Estimates, from a fitted model

Columns: ML-estimated thermal conductivity [W/(m K)]; ML-estimated volume per atom [Å³]
CaBa2Sb2 = 1.14, 40.1
BiCd = 10.2, 30.1
BaCaTa3FeF22 = 1.31, 14.50
CuCr1.57Sn0.43S4 = 1.61, 17.75
Dy4O6S4SiTi = 1.60, 15.50
Cu0.75Tl0.01Ag0.19InTe2 = 1.82, 30.3
CoTa3S6 = 3.73, 17.09
NaGd0.72Ni0.08Yb0.18Ho0.02F4 = 2.48, 13.09
P6/mmm Nb0.2Mo0.8B2 = 49.8, 8.58
R32 Al0.28In6.72Se10 = 0.93, 28.5
Yb2.9Sc0.1Ni1.005S6 = 1.45, 20.3
CuCl3 = 1.68, 23.8
Mn2Si = 9.2, 11.91
InP2Rb3 = 1.09, 35.5
Al5La3O15S = 2.67, 12.10
Cu3NbTe3.2Se0.8 = 2.27, 25.1
LaNaO3 = 1.81, 14.38
CdF6K2Pd = 1.98, 15.96
NbNiO = 13.8, 11.70
FeKO3 = 3.14, 13.91
Mg2Sn2Yb = 6.2, 26.4
Gd5La3O12 = 2.04, 15.68
AgCaF3 = 1.54, 14.39
BaC0.7Se0.3O3 = 1.44, 15.24